Rough figures, taken from calculations and perturbed at random

Task: estimate the approximate HSE06 result for S at a site normally held by C as a nearest neighbour of Ge substituting for Si in 4H-SiC.
Answer: transition level above valence band (+2/+1) 2.77 eV

Task: estimate the approximate HSE06 result for Ge on Zr's site next to Ti on Zr's site in monoclinic ZrO2.
Answer: -2/-3 thermodynamic level (from VBM) 3.87 eV